Mo3Sn2O8 (P63mc) | ML-HSE06, of the electrons alone, at long wavelengths | refractive index 2.41
Gd2H4S (R-3m) | ML-r2SCAN and r2SCAN+rVV10 | refractive index 2.66
Hf2CN2F6 (Cmmm) | ML-r2SCANh, of the electrons alone, at long wavelengths | refractive index 1.597
Bi3Mg3Dy (R-3) | ML-r2SCAN and r2SCAN+rVV10 | refractive index 3.67
MnKAs3S6 (P31c) | ML-HSE06 | refractive index 2.31
Ag2Ga2CdZn3Mg3Se11 (R3m) | ML-HSE06 | refractive index 2.44
S2Mo3O8 (P63mc) | ML-HSE06, of the electrons alone, at long wavelengths | refractive index 2.21
GdLiSi2O6 (C2/c) | ML-HSE06 | refractive index 1.67
InSc3F12 (P-3c1) | ML-r²SCAN | refractive index 1.520
LaBi3Se6 (P21/m) | ML-r2SCAN and r2SCAN+rVV10 | refractive index 3.43
NaGeIrH6 (F-43m) | ML-r²SCAN | refractive index 2.31
ReTl2F6 (P-3m1) | ML-HSE06 | refractive index 1.71